# Output of a DFT surrogate (not calculations)

Within ML-r2SCAN+rVV10, Pnnm PtO2(100) on P4/nmm WO3(001) is found to have a shortest distance across of 2.00 Å. Cu₂SnTe₃(010) on top of BaSiF₆(10-10) was studied in ML-r2SCAN+rVV10, where its shortest distance across equals 2.75 Å. Within ML-r2SCAN+rVV10, AlInN₂(100) [wurtzite (11-20)] on top of MgI₂(0001) is found to have a shortest distance across of 3.36 Å. Within ML-r2SCAN+rVV10, LiF(100) on top of CeO₂(110) is found to have a shortest distance across of 2.08 Å. Within ML-r2SCAN+rVV10, ZrTe₂(0001) on top of Ta₃N₅(001) is found to have a shortest distance across of 3.08 Å. Within ML-r2SCAN+rVV10, Ti₃InN(111) on top of monoclinic BiVO₄(11-1) is found to have a shortest distance across of 1.90 Å. Within ML-r2SCAN+rVV10, Sn(100) on top of WP₂(111) is found to have a shortest distance across of 2.63 Å. TiRe(100) on top of MoSe₂(0001) was studied in ML-r2SCAN+rVV10, where its shortest distance across equals 2.51 Å.